MoSnCe₂Ba₄O₁₀ [P4/mbm] was studied in ML-DFT-r2SCAN, where its CB1–CB2 separation equals 0.10 eV.
Li2InAlTe4 [I-42m] was studied in ML-r2SCAN+rVV10 and r2SCAN, where its h⁺ polaron eff. mass equals 0.65 m_0.